Approximate values: calculated results with some random noise added.

Next is substitutional tin on the gallium site complexed with substitutional fluorine on the nitrogen site in hexagonal gallium nitride, where approximate HSE06 puts the E_b (p-type limit, E_F = E_v, energy cost of separating the pair) at -1.26 eV.
Within approximate HSE06, the three-dimensional migration energy for Li migration by the interstitial mechanism in InP (F-43m, zinc-blende, charge +1) comes to 0.28 eV.
The predicted solute-vacancy binding energy (positive = attractive) for diffusion of niobium-site magnesium via niobium vacancies in bcc niobium, using approximate r²SCAN, is about 0.40 eV.
In the approximate r2SCAN+rVV10 description of Ti2GaN(10-10) [P63/mmc] deposited on ZrSiO4(100) [I41/amd] (remark: this method failed a lab check: work of separation), the separation work is 0.6 J/m^2.
In approximate r²SCAN, the three-dimensional migration energy associated with Ru migration by the vacancy mechanism in CoSi2 (Fm-3m, fluorite-type, on Co's site, paired with a vacancy of Co) is 2.5 eV.
Within the approximate r2SCAN (Ansatz, on VASP's structure) approximation, the change in electron Schottky barrier height for Se for Ge in plane 1 (site 7, with 3 Ti, 2 Ge and 1 Si as neighbours) at a contact of amorphous Ti0.50(Si,Ge)0.50 on Si0.5Ge0.5, wide sample 3 takes the value -0.13 eV.
Turning to a GaTe(20-1) [C2/m]/XeF2(101) [I4/mmm] stack, the approximate r2SCAN+rVV10 with HSE06 band edges conduction band offset E_c(film) − E_c(substrate) amounts to about 0.6 eV.
For the E_b (Si_N^{•} + Ti_Si′ ⇌ (Si_N–Ti_Si)^{×}, energy cost of separating the pair) of substitutional titanium on the silicon site complexed with silicon on the nitrogen site in beta-silicon nitride, approximate PBE0 yields 1.52 eV.
Estimated E_b (neutral pair from neutral constituents, energy cost of separating the pair) for a gallium vacancy complexed with substitutional tellurium on the arsenic site in zinc blende gallium arsenide (remark: v_Ga can rearrange into a lower defect) (approximate HSE06): 2.2 eV.
In approximate HSE06, the three-dimensional migration energy associated with Mo_i migration in zinc blende gallium phosphide (neutral charge state) (remark: If the spin changes on the way, to 4 unpaired electrons, the barrier in r2SCAN could be as low as 1.72 eV; If the spin changes on the way, to 4 unpaired electrons, the barrier in HSE06 could be as low as 1.74 eV; If the spin changes on the way, to 2 unpaired electrons, the barrier in r2SCAN in the smaller cell could be as low as 2.10 eV) is about 1.7 eV.
Density functional theory with approximate HSE06 puts the change in the band offsets of Si relative to Si0.75Ge0.25 for Pb substituting for Ge or Si at the Si/Si0.75Ge0.25(001) interface (1.66×10¹⁴ atoms/cm²) (remark: the alloy is an ordered stand-in) at 0.0 eV.
In approximate r2SCAN with HSE06 band edges, the n-type SBH associated with ZrCu5/α-Ga2O3(0001) (remark: this method failed its lab check) is 0.4 eV.
Density functional theory with approximate r²SCAN puts the energy change on moving the impurity from the main interface site to the Al site in the bulk of In0.5Al0.5P for Mn in place of Al, Ga or In at the interface of In0.5Al0.5P on In0.5Ga0.5P(001) (1.55×10¹⁴ per cm²) at 0.1 eV.
Within the approximate HSE06 approximation, the donor ionization energy (1+/0) for Sn on Ge's site next to a vacancy of Si in zinc-blende SiGe (F-43m, an ordered alloy) takes the value about 1.4 eV.
Note that the approximate HSE06 highest transition state energy for dopant hopping for diffusion of gallium-site hafnium via gallium vacancies in zinc blende gallium phosphide (2- charge state) is about 0.17 eV.
